Machine-learning estimates, not calculations

compound  space group  system  method  remark  result
AlN  P63mc  C migration by the vacancy mechanism, wurtzite, on Al's site, paired with a vacancy of Al, charge -2  surrogate r2SCAN  -  activation energy for migration 2.92 eV
diamond  -  nearest-neighbor pair of Ga at a C site and Al on the C site  ML-predicted HSE06  shallow levels aren't counted  E_C − ε(0/-1) 1.72 eV